Neural-network predictions for materials that may not exist.

Crystal  Symmetry  Method  Average linear CTE at room temperature (r2SCAN) [10⁻⁶/K]
Mg4Ru3Rh  Pmmm  ML-r²SCAN, quasi-harmonic to first order  10.8